Machine-learning estimates, not calculations

When cubic Ag(100) on hexagonal NbN(10-12) is calculated with surrogate r2SCAN+rVV10, the work of separation is 2.8 J/m². We ran surrogate r2SCAN+rVV10 on tetragonal MoSi2(101) on orthorhombic SrN6(001) (remark: this method failed a lab check: work of separation) and found that its work of separation is 0.87 J/m².